Properties predicted by machine learning for real and hypothetical materials (not first-principles results):

V$_{11}$Co$_{4}$ [P$\bar{1}$]
functional: ML-DFT-r2SCAN
position of the reflectivity dip: 454 nm

ZnAu$_{6}$Cu$_{5}$ [Immm]
functional: ML-DFT-r2SCAN
reflectivity for light of wavelength 450 nm: 50.2 %

Sc$_{6}$Te$_{10}$Se$_{3}$ [I$\bar{4}$m2]
functional: ML-r2SCAN+rVV10
cohesive energy E$_{c}$ including the spin-orbit interaction: 4.16 eV/atom

Cd$_{2}$La [P6$_{3}$/mmc]
functional: ML-DFT-r2SCAN
Young modulus: 64 GPa

RhNi$_{2}$Zr$_{3}$ [P4/mmm]
functional: ML-DFT-r2SCAN
g(E$_{F}$): 0.86 per eV per atom

La$_{2}$PH$_{3}$ [P$\bar{3}$m1]
functional: ML-r2SCAN shifted to the HSE06 gap
direct absorption onset at α = 1 μm⁻¹: 1.83 eV

Al2Y2SeSO4 [P21/m, monoclinic]
functional: ML-DFT-r2SCAN
vibrational free energy at 298 K: 34 meV atom⁻¹

Pt$_{3}$Mn$_{2}$Hf$_{3}$O$_{16}$ [P6$_{3}$mc], at a temperature of 300 K
functional: ML-DFT-r2SCAN
lattice thermal conductivity κ$_{L}$: 8.1 W m-1 K-1

Ta$_{8}$H$_{9}$BrF$_{3}$NO [P1]
functional: ML-r2SCAN+rVV10
energy offset between the first and second valence bands: 0.240 eV

BiY$_{8}$P$_{4}$S$_{3}$ [R$\bar{3}$m]
functional: ML-DFT-r2SCAN
CIE L*: 55.1

Th3ZrScVNi3 [P-4m2]
functional: ML-DFT-r2SCAN
position of the reflectivity dip: 485 nm

CaPtInGa [C2/m]
functional: ML-DFT-r2SCAN
smallest principal value of unscreened ħω_p: 4.05 eV

Cu$_{2}$YCeO$_{2}$Te$_{2}$ [P4mm]
functional: ML-DFT-r2SCAN
α$_{e}$: 2.27

AlZnAu$_{4}$Mg$_{2}$ [R$\bar{3}$m]
functional: ML-DFT-r2SCAN
reflectivity for light of wavelength 450 nm: 81.7 %

RbCsGeO$_{2}$Se [C2/m]
functional: ML-r2SCAN+rVV10
formation enthalpy with spin-orbit coupling: -1.69 eV/atom

Ca$_{4}$As$_{2}$Te [I$\bar{4}$2d]
functional: ML-r2SCAN+rVV10 and r2SCAN
maximum effective transverse piezoelectric coefficient e$_{31}$,f: 0.45 C/m²

Al$_{2}$MoCo [Fm$\bar{3}$m]
functional: ML-DFT-r2SCAN
rms electron group velocity at E$_{F}$: 4.38 ×10⁵ m/s

Ti6GaGe [P-6m2]
functional: ML-DFT-r2SCAN
E$_{coh}$ per atom: 4.79 eV/atom

Ir$_{6}$GeSb [P4/mmm]
functional: ML-DFT-r2SCAN
E$_{coh}$ per atom: 6.09 eV/atom

Tl$_{2}$Sm$_{4}$N [I4/mmm]
functional: ML-r2SCAN+rVV10
optical dielectric constant (imaginary part, 633 nm): 16.5

Bi$_{12}$Ga$_{3}$AlTe$_{6}$O$_{18}$ [C2], Al vacancy, under the most favorable growth conditions for the defect
functional: ML-r2SCAN+rVV10 with HSE06 band edges
remark: further charges may be stable
defect formation energy ΔH$_{D}$,q (q = +2, E$_{F}$ = E$_{V}$): 2.30 eV

Bi$_{4}$TaLa$_{15}$Sb$_{6}$ [I4mm]
functional: ML-r2SCAN+rVV10
rms electron group velocity at E$_{F}$: 2.40 ×10⁵ m/s

Ga$_{2}$FeSc$_{8}$ [C2/m]
functional: ML-DFT-r2SCAN
max. plasma freq.: 1.77 eV

Fr4Cs2Au3Cl15 [C2/m]
functional: ML-DFT-HSE06
predicted SOC-corrected band gap: 2.78 eV